Estimated by a model fitted to DFT

tetragonal TaO$_{2}$ (110) deposited on hexagonal WN (10-10)
functional: ML-estimated r2SCAN+rVV10
W$_{sep}$: 1.78 J/m2